ML-r2SCAN+rVV10 with HSE06 band edges predicts that a Fe(110)/bixbyite-structured In2O3(110) stack has an Ec − EF at the interface of -0.45 eV. ML-r2SCAN+rVV10 with HSE06 band edges gives Ir(001) on Sr2TiO4(001) (K2NiF4 structure) an Ec − EF at the interface of 0.70 eV. ML-r2SCAN+rVV10 with HSE06 band edges predicts that Hf(0001) on CeO2(110) (fluorite structure) has an Ec − EF at the interface of 0.54 eV. ML-r2SCAN+rVV10 with HSE06 band edges predicts that an Os(0001)/baddeleyite-structured ZrO2(111) stack has an Ec − EF at the interface of 1.75 eV. ML-r2SCAN+rVV10 with HSE06 band edges predicts that Au(111) on SnO(001) (litharge structure) has an Ec − EF at the interface of -0.30 eV. ML-r2SCAN+rVV10 with HSE06 band edges gives an AgMg(110)/Ti-terminated CaTiO3(010) stack an Ec − EF at the interface of 0.19 eV. ML-r2SCAN+rVV10 with HSE06 band edges gives a Tl(0001)/LiAlO2(100) stack an Ec − EF at the interface of 2.02 eV. ML-r2SCAN+rVV10 with HSE06 band edges predicts that CuZn(110) on MgTiO3(0001) (ilmenite structure) has an Ec − EF at the interface of 1.99 eV. ML-r2SCAN+rVV10 with HSE06 band edges predicts that a Zn(0001)/NaTaO3(001) stack has an Ec − EF at the interface of 0.13 eV. ML-r2SCAN+rVV10 with HSE06 band edges gives a Bi(0001)/SrSnO3(001) stack an Ec − EF at the interface of 0.35 eV. ML-r2SCAN+rVV10 with HSE06 band edges predicts that a TiN(001)/SrSnO3(001) stack has an Ec − EF at the interface of -0.15 eV. ML-r2SCAN+rVV10 with HSE06 band edges gives a Nb(110)/Sc2Si2O7(110) stack an Ec − EF at the interface of 1.55 eV. ML-r2SCAN+rVV10 with HSE06 band edges predicts that an Ir(001)/InTaO4(010) stack has an Ec − EF at the interface of 1.95 eV. ML-r2SCAN+rVV10 with HSE06 band edges gives Ag(111) on K-ended KMgF3(001) (cubic perovskite structure) an Ec − EF at the interface of 5.52 eV. ML-r2SCAN+rVV10 with HSE06 band edges gives an Au(111)/Hf-terminated SrHfO3(101) stack an Ec − EF at the interface of 3.32 eV. ML-r2SCAN+rVV10 with HSE06 band edges predicts that a Ti(0001)/LaGaO3(120) stack has an Ec − EF at the interface of 1.59 eV.